Machine-learning estimates, not calculations

## Pt3Te4 (0001) deposited on LaNbO4 (110)
ML-estimated r²SCAN+rVV10 results
remark: this method failed a lab check: work of separation
work of separation W_sep: 0.48 J m⁻²